Approximate values from a learned model for known or invented materials:

formula & space group & system & functional & energy cost of swapping two nearby atoms [eV] \\
\hline
MnCa3C4 & Pm, monoclinic & Ca–Mn antisite pair, charge: 0 & ML-r2SCAN & 2.9 \\